{"compound": "Rb2PbBr3Cl", "space_group": "Immm", "method": "ML-HSE", "estimated direct band gap with SOC [eV]": 2.1}
{"compound": "RbTl2NbS4", "space_group": "I-42m", "method": "ML-HSE", "estimated direct band gap with SOC [eV]": 3.0}
{"compound": "YCrO4Cl", "space_group": "Pmn2_1", "method": "ML-GW (G₀W₀@r²SCAN)", "estimated direct band gap with SOC [eV]": 4.1}
{"compound": "Ba9Mg2NiGe6O24", "space_group": "P-3m1", "method": "ML-r²SCAN", "estimated direct band gap with SOC [eV]": 3.5}
{"compound": "Tl6TeO6", "space_group": "R-3", "method": "ML-r²SCAN", "estimated direct band gap with SOC [eV]": 2.1}
{"compound": "lead scandium antimonate", "space_group": "R3", "method": "ML-HSE", "estimated direct band gap with SOC [eV]": 3.7}
{"compound": "RbNaHfS3", "space_group": "C2/c", "method": "ML-r²SCAN+rVV10", "estimated direct band gap with SOC [eV]": 2.6}
{"compound": "SrAgInSe3", "space_group": "P2_1/m", "method": "ML-r²SCAN+rVV10", "estimated direct band gap with SOC [eV]": 0.7}
{"compound": "CsKRbTlFe2Br8", "space_group": "P-1", "method": "ML-r²SCAN+rVV10", "estimated direct band gap with SOC [eV]": 1.8}
{"compound": "InAl7Te16O44", "space_group": "P1", "method": "ML-r²SCAN", "estimated direct band gap with SOC [eV]": 3.3}
{"compound": "C12H14Cl2", "space_group": "P2", "method": "ML-r²SCAN+rVV10", "estimated direct band gap with SOC [eV]": 3.9}
{"compound": "ZnBe7O8", "space_group": "P3m1", "method": "ML-GW (G₀W₀@r²SCAN)", "estimated direct band gap with SOC [eV]": 8.4}
{"compound": "CuNOF4", "space_group": "P2_1/m", "method": "ML-r²SCAN+rVV10", "estimated direct band gap with SOC [eV]": 1.3}
{"compound": "KBaBiBr6", "space_group": "P-31c", "method": "ML-r²SCAN+rVV10", "estimated direct band gap with SOC [eV]": 3.0}
{"compound": "TlBr3O8", "space_group": "I-4", "method": "ML-r²SCAN", "estimated direct band gap with SOC [eV]": 2.8}
{"compound": "Be4B8TeO19", "space_group": "Cc", "method": "ML-HSE", "estimated direct band gap with SOC [eV]": 4.9}
{"compound": "RaSbAsO6", "space_group": "P4/n", "method": "ML-HSE", "estimated direct band gap with SOC [eV]": 4.5}
{"compound": "Fr3Rb2H10", "space_group": "C2/m", "method": "ML-HSE", "estimated direct band gap with SOC [eV]": 2.4}
{"compound": "Mg3AlGa4Sb7As4", "space_group": "R3m", "method": "ML-r²SCAN+rVV10", "estimated direct band gap with SOC [eV]": 0.2}
{"compound": "GeAs2O5", "space_group": "Pbcn", "method": "ML-r²SCAN", "estimated direct band gap with SOC [eV]": 2.9}
{"compound": "LiCdAsO4", "space_group": "P-421m", "method": "ML-HSE", "estimated direct band gap with SOC [eV]": 4.4}
{"compound": "AgPdPtF6", "space_group": "P4_2nm", "method": "ML-GW (G₀W₀@r²SCAN)", "estimated direct band gap with SOC [eV]": 1.0}
{"compound": "Cs2Na3CeGdBr12", "space_group": "P-31c", "method": "ML-HSE", "estimated direct band gap with SOC [eV]": 2.3}
{"compound": "Ag2SiTeS2", "space_group": "Imm2", "method": "ML-r²SCAN+rVV10", "estimated direct band gap with SOC [eV]": 1.1}
{"compound": "Ba4SbPO", "space_group": "I4mm", "method": "ML-HSE", "estimated direct band gap with SOC [eV]": 1.0}
{"compound": "CsRbCd2Bi2Br12", "space_group": "P-1", "method": "ML-r²SCAN+rVV10", "estimated direct band gap with SOC [eV]": 2.6}
{"compound": "In3SmRb3B12S12I", "space_group": "P6_322", "method": "ML-r²SCAN", "remark": "4f levels left out", "estimated direct band gap with SOC [eV]": 2.6}
{"compound": "Mn2SnO4", "space_group": "Pbam", "method": "ML-GW (G₀W₀@r²SCAN)", "estimated direct band gap with SOC [eV]": 2.3}
{"compound": "BaBiF5", "space_group": "Pbcm", "method": "ML-HSE", "estimated direct band gap with SOC [eV]": 6.3}
{"compound": "CsTlSnSe2", "space_group": "C2/m", "method": "ML-r²SCAN+rVV10", "estimated direct band gap with SOC [eV]": 1.1}
{"compound": "ZnIn2SeS3", "space_group": "P1", "method": "ML-r²SCAN+rVV10", "estimated direct band gap with SOC [eV]": 1.7}
{"compound": "RbBSb", "space_group": "C2/m", "method": "ML-HSE", "estimated direct band gap with SOC [eV]": 1.5}